| Formula | Space group | Method | Electronic part of the relative permittivity (ε$_{el}$) |
|---|---|---|---|
| KYO2 | P21/c | ML-HSE06 | 2.99 |